Rough figures, taken from calculations and perturbed at random

compound & space group & system & theory & remark & result \\
\hline
alpha-Al2O3 & R-3c & nearest-neighbor pair of a Ti atom occupying an Al site and substitutional Ca on the Al sublattice & approximate HSE06 & - & transition level above valence band (0/-1) 4.7 eV \\
alpha-quartz SiO2 & - & Hf atom occupying a Si site next to an extra, interstitial O atom & approximate HSE06 & - & position of the 0/-1 level above the VBM 3.18 eV \\
Hf0.5Zr0.5O2 in hafnia's polar orthorhombic form, with Hf and Zr in alternate (001) planes & - & nearest-neighbor pair of a vacant O site and a missing Hf atom & approximate HSE06 & the host may rearrange around v_Hf–v_O(+2); a lower state of v_Hf–v_O(+2) may be missing; the host may rearrange around v_Hf–v_O(+1) & transition level above valence band (+2/+1) 0.87 eV \\
β-Si3N4 & - & 1NN complex of C on the N sublattice with Mg occupying one Si site & approximate HSE06 & C_N–Mg_Si can rearrange into a lower defect & ε(-2/-3) above the valence band maximum 3.11 eV \\
monoclinic ZrO2 & - & vacant zirconium site beside tantalum at a zirconium site & approximate HSE06 & the host may rearrange around Ta_Zr–v_Zr(0) & ε(0/-3) referenced to the valence band edge 2.01 eV \\
4H-SiC & - & H_i interstitial beside a vacant silicon site & approximate HSE06 & v_Si–H_i(+1) can rearrange into a lower defect; v_Si–H_i can rearrange into a lower defect; at or just beyond a band edge in HSE06 & +1/0 ionization level above the VBM -0.34 eV \\
zircon, ZrSiO4 & - & substitutional F on the O sublattice beside a F atom occupying an O site & approximate HSE06 & F_O–F_O(0) has rearranged away from the named sites; the host may rearrange around F_O–F_O(0); the host may rearrange around F_O–F_O(-1) & 0/-1 level relative to the VBM 5.92 eV \\